Surrogate-model predictions

Compound, Space group, Case, Theory, Result
β-Ga2O3, C2/m, Ge on the Ga sublattice paired with one Si atom in place of a host O atom at nearest-neighbour distance, ML-estimated HSE06, "energy lowering upon pairing, Ge_Ga(+1) + Si_O(-1) → Ge_Ga–Si_O(0) 0.96 eV"
monoclinic HfO2, -, Sr substituting for Hf directly beside Al occupying one Hf site, estimated HSE06, neutral binding energy 1.73 eV